Estimates for ideal, clean interfaces

ML-r²SCAN+rVV10 gives LaRh(010) covered by NbB₂(10-11) an ideal work of separation (W_sep) of 2.39 J/m2.